## hexagonal CrSr2SbO6 (P6_3/mmc), temperature: 300 K
ML-r2SCAN+U results
median free path of the heat carriers: 8.2 nm

## trigonal WHfSrO6 (P-31c)
ML-r2SCAN shifted to the HSE06 gap results
RI (long-wavelength limit): 1.99

## rhombohedral UCs2KBr6 (R3)
ML-r2SCAN+U results
electron effective mass in the ab plane: 3.1 m₀

## orthorhombic Cr3CuBa2 (Fmmm)
ML-DFT-r2SCAN results
cohesive energy of the solid: 2.95 eV per atom

## rhombohedral C3H18N3Ag3O9S3 (R-3)
ML-r2SCAN+rVV10 results
electron effective mass along c: 1.49 m₀

## orthorhombic AlPt2Sr2 (Fdd2)
ML-DFT-r2SCAN results
imaginary part of the interband dielectric function at 0.75 eV: 48.6

## monoclinic Cu2ThGe2 (C2/m)
ML-DFT-r2SCAN results
intensity reflection coefficient at 450 nm: 51.7 %

## orthorhombic Mg4Ag3 (Immm)
ML-DFT-r2SCAN results
lowest volume plasmon energy Ep: 8.6 eV

## orthorhombic Ca3As4 (Fdd2)
ML-r2SCAN+rVV10 results
largest phonon band gap: 11 1/cm

## monoclinic InTlTe3 (Cc)
ML-r2SCAN with spin–orbit coupling results
r2SCAN band gap with spin-orbit coupling: 0.72 eV

## scheelite zirconium germanate (001)/orthorhombic Ag3Sn(001) junction, fit 2
ML-r2SCAN+rVV10 results
d_min (film–substrate): 2.33 Å

## BaMg3Pd2 (Cmcm)
ML-DFT-r2SCAN results
ΔHf (incl. SOC): -0.50 eV per atom

## BaHfCd5Se7S (P21)
ML-r2SCAN+rVV10 results
Young's modulus E: 35.0 GPa

## monoclinic Ho2C2Se (C2/c)
ML-DFT-r2SCAN results
single-crystal elastic constant C11: 158 GPa

## monoclinic Be6Li3K2CsF18 (C2/c)
ML-DFT-HSE06 results
predicted direct band gap: 9.50 eV

## orthorhombic La$_3$SiO$_2$N$_3$ (Fmm2), substitutional thulium on the silicon site
ML-r2SCAN with HSE06 band edges results
remark: further charges may be stable; 4f levels left out
donor ionization energy (0/+): 2.33 eV

## MnZnPdAl (F-43m)
ML-DFT-r2SCAN results
ΔHf (incl. SOC): -0.47 eV per atom

## tetragonal Mn4Ta (I4/m)
ML-DFT-r2SCAN results
imaginary part of the interband dielectric function at 1.5 eV: 29.3

## Mn2CrSi (F-43m)
ML-DFT-r2SCAN results
imaginary part of the interband dielectric function at 1 eV: 19.7

## cubic Mn3CdO4 (P-43m)
ML-r2SCAN+U results
volume magnetization μ0M: 0.001 T

## monoclinic PTeSe3 (P2_1/m)
ML-r2SCAN+rVV10 results
imaginary part of the interband dielectric function at 1.5 eV: 10.1

## Zr2RuPdSb2 (R3m), at 300 K
ML-DFT-r2SCAN results
median free path of the heat carriers: 54 nm

## monoclinic GaBa4O (P2_1/m)
ML-DFT-r2SCAN results
ρλ product along the best axis: 49.3 ×10⁻¹⁶ Ω m²

## rhombohedral In2CaSe4 (R-3m)
ML-r2SCAN+rVV10 results
cohesive energy of the solid: 3.71 eV per atom

## triclinic C30H24N4O2 (P1)
ML-r2SCAN+rVV10 results
density: 1.37 g cm⁻³

## Sc(N2H5)2(SO4)2 (P21)
ML-r2SCAN+U+rVV10 results
highest longitudinal-optic mode frequency at the Brillouin zone centre: 3690 1/cm

## triclinic In2AlBe4LiP6 (P-1), temperature: 300 K
ML-DFT-r2SCAN results
frequency below which phonons contribute 90% of κL: 170 1/cm

## C8H12Ag2 (C2/c)
ML-r2SCAN+rVV10 shifted to the HSE06 gap results
photon energy hν at the 1 per micron onset of direct absorption: 4.20 eV

## BiZrAsO6 (P312)
ML-r2SCAN+U and HSE06 results
maximum longitudinal piezoelectric coefficient e33*: 0.74 C/m²

## Zr5Ge3O16 (P-4)
ML-r2SCAN shifted to the HSE06 gap results
index of refraction at 589 nm for light polarized perpendicular to the c-axis: 2.09

## trigonal ordered K0.6Rb0.4LiGeO3 (P3_1)
ML-DFT-r2SCAN results
band-gap shift per unit pressure: 63 meV/GPa

## AuCr2Ge4 (Fd-3m)
ML-DFT-r2SCAN results
average acoustic velocity: 2.12 km s⁻¹